Machine-learning estimates, not calculations

Task: estimate the surrogate r2SCAN+rVV10 result for P63/mmc Tm(10-10) on P4mm BaTiO3(110) (remark: this method failed a lab check: work of separation).
Answer: work per unit area to separate the interface into two free surfaces 2.7 J/m^2

Task: estimate the surrogate r2SCAN+rVV10 result for tetragonal Ti₄O₅(101)/rhombohedral YOF(0001) (remark: this method failed a lab check: work of separation).
Answer: work per unit area to separate the interface into two free surfaces 1.33 J/m^2

Task: estimate the surrogate r2SCAN+rVV10 result for P4/mbm Nb3B2(110) on P-3m1 Ag2F(01-11).
Answer: work per unit area to separate the interface into two free surfaces 3.13 J/m^2

Q: What does surrogate r2SCAN+rVV10 give for orthorhombic HfSi(001)/anti-Ruddlesden–Popper Ca₄Bi₂O(001) (remark: this method failed a lab check: work of separation)?
A: The work per unit area to separate the interface into two free surfaces is 0.99 J/m^2.

Q: What does surrogate r2SCAN+rVV10 give for orthorhombic Sr₂Nb₂O₇(010)/cubic YNiBi(110)?
A: The work per unit area to separate the interface into two free surfaces is 0.99 J/m^2.

Task: estimate the surrogate r2SCAN+rVV10 result for orthorhombic BaPdS₂(110)/hexagonal InN(11-20).
Answer: work per unit area to separate the interface into two free surfaces 0.93 J/m^2

Task: estimate the surrogate r2SCAN+rVV10 result for hexagonal YCu₅(11-21)/rhombohedral KBrO₃(11-20) (remark: this method failed a lab check: work of separation).
Answer: work per unit area to separate the interface into two free surfaces 3.88 J/m^2

Q: What does surrogate r2SCAN+rVV10 give for tetragonal MnGa(001)/hexagonal NdGa₂(10-12)?
A: The work per unit area to separate the interface into two free surfaces is 2.73 J/m^2.

Task: estimate the surrogate r2SCAN+rVV10 result for cubic Nb₃Sn(110)/cubic TiNiSn(110) (remark: this method failed a lab check: work of separation).
Answer: work per unit area to separate the interface into two free surfaces 3.78 J/m^2

Q: What does surrogate r2SCAN+rVV10 give for rhombohedral Sb(0001)/A15 Nb₃Au(100)?
A: The work per unit area to separate the interface into two free surfaces is 2.22 J/m^2.

Task: estimate the surrogate r2SCAN+rVV10 result for hexagonal V₂AlC(0001)/CsCl-type TbZn(111).
Answer: work per unit area to separate the interface into two free surfaces 3.67 J/m^2

Task: estimate the surrogate r2SCAN+rVV10 result for orthorhombic V₃B₄(110)/hexagonal AlB₂(10-12).
Answer: work per unit area to separate the interface into two free surfaces 3.95 J/m^2